Machine-learning estimates, not calculations

We ran ML-r2SCAN+rVV10 on P-6m2 ZrTe(10-11) on a Pnma PtGe(001) substrate and found that its work of separation is 2.26 J/m².
We ran ML-r2SCAN+rVV10 on I4/mmm NbGa3(101) on Cmcm DyCl3(001) (remark: this method failed a lab check: work of separation) and found that its work of separation is 0.63 J/m².
When P21/c MoO2(100) on a Fm-3m Au(100) substrate is calculated with ML-r2SCAN+rVV10, the work of separation is 1.12 J/m².
We ran ML-r2SCAN+rVV10 on Pnma Ni2Si(101) on Fm-3m Ni(111) and found that its work of separation is 4.36 J/m².
When Cmc21 BaZnF4(010) on a Pnma Sr3GeO(100) substrate is calculated with ML-r2SCAN+rVV10, the work of separation is 0.8 J/m².
We ran ML-r2SCAN+rVV10 on P63/mcm Zr5Al3C(10-10) on P63/mmc Mg(0001) and found that its work of separation is 2.05 J/m².
We ran ML-r2SCAN+rVV10 on Fm-3m Co2FeAl(100) on I-42m Cu2CdSiTe4(001) (remark: this method failed a lab check: work of separation) and found that its work of separation is 2.34 J/m².
We ran ML-r2SCAN+rVV10 on Cmc21 Mg2PN3(100) on a Pnma GeSe(100) substrate and found that its work of separation is 0.55 J/m².
We ran ML-r2SCAN+rVV10 on Fm-3m LaMg3(110) on a P4/mmm FeNi(100) substrate and found that its work of separation is 2.99 J/m².
We ran ML-r2SCAN+rVV10 on Pc Ag2ZnSiO4(010) on R3m GeTe(11-20) and found that its work of separation is 0.97 J/m².
We ran ML-r2SCAN+rVV10 on F-43m ThNiSn(100) on a P42/mnm FeF2(110) substrate and found that its work of separation is 1.48 J/m².
We ran ML-r2SCAN+rVV10 on Fm-3m Co2MnGe(110) on a R-3m NaInSe2(10-14) substrate (remark: this method failed a lab check: work of separation) and found that its work of separation is 1.2 J/m².
When P6/mmm TaB2(10-11) on a P63/mmc Ti3Al(20-21) substrate is calculated with ML-r2SCAN+rVV10, the work of separation is 3.88 J/m².
We ran ML-r2SCAN+rVV10 on Fddd TiGe2(001) on a P63/mcm Y5Si3(0001) substrate and found that its work of separation is 2.3 J/m².
When Pb(111) bonded to Al2O3(0001) (corundum structure) is calculated with ML-r2SCAN+rVV10 (remark: this method failed a lab check: a work of adhesion's change between two substrates), the work of separation is 0.57 J/m².
We ran ML-r2SCAN+rVV10 on P63/mmc Ti2InN(0001) on a Pm-3m MgAg(111) substrate and found that its work of separation is 3 J/m².
When Fd-3m LaRh2(111) on a P-3m1 ZrTe2(0001) substrate is calculated with ML-r2SCAN+rVV10, the work of separation is 1.57 J/m².
We ran ML-r2SCAN+rVV10 on Fm-3m YB12(100) on a Pm-3m YbHg(110) substrate and found that its work of separation is 3 J/m².
When Pm-3m LaSn3(110) on a P21/m TaSe3(001) substrate is calculated with ML-r2SCAN+rVV10, the work of separation is 1.11 J/m².
When P63/mmc Ru(0001) on a R-3m LaCuO2(01-12) substrate is calculated with ML-r2SCAN+rVV10 (remark: this method failed a lab check: work of separation), the work of separation is 1.61 J/m².
We ran ML-r2SCAN+rVV10 on Ga(010) on YOF(0001) (rhombohedral oxyfluoride structure) (remark: this method failed a lab check: a work of adhesion's change between two substrates) and found that its work of separation is 0.28 J/m².
We ran ML-r2SCAN+rVV10 on Pd(111) bonded to Ti-terminated Ti5Si3(10−11) (Mn5Si3 structure) (remark: this method has passed no lab check, and failed one on pairs that react) and found that its work of separation is 4.63 J/m².
When I4/mmm Pa(101) on P63mc ZnO(11-20) is calculated with ML-r2SCAN+rVV10 (remark: this method failed a lab check: work of separation), the work of separation is 3.41 J/m².
When P63/mmc Na3Sb(0001) on a P63mc CdBr2(0001) [4H polytype] substrate is calculated with ML-r2SCAN+rVV10, the work of separation is 0.31 J/m².
We ran ML-r2SCAN+rVV10 on Im-3m Mo(100) on a P21/c Pb2O3(100) substrate (remark: this method failed a lab check: work of separation) and found that its work of separation is 3.03 J/m².
When Pm-3m TmAu(100) on a P63/mmc V2AlC(0001) substrate is calculated with ML-r2SCAN+rVV10, the work of separation is 3.62 J/m².
When I4/mcm Mo2B(001) on P4/nmm LaSF(001) is calculated with ML-r2SCAN+rVV10 (remark: this method failed a lab check: work of separation), the work of separation is 2.6 J/m².
When Pm-3m HoHg(110) on Fd-3m Ca2Ta2O7(110) is calculated with ML-r2SCAN+rVV10 (remark: this method failed a lab check: work of separation), the work of separation is 1.52 J/m².
We ran ML-r2SCAN+rVV10 on P-421c Pd4S(100) on a Pm-3m TmMg(110) substrate and found that its work of separation is 4.17 J/m².
When P63/mmc Tc(10-10) on Fdd2 Y3Ge5(001) is calculated with ML-r2SCAN+rVV10, the work of separation is 3.33 J/m².
We ran ML-r2SCAN+rVV10 on CoAl(110) bonded to V2C(111) (ζ-Fe2N structure) (remark: this method has passed no lab check, and failed one on pairs that react) and found that its work of separation is 3.38 J/m².
When Im-3m V(110) on a P63mc ZnO(10-10) substrate is calculated with ML-r2SCAN+rVV10 (remark: this method failed a lab check: work of separation), the work of separation is 3.01 J/m².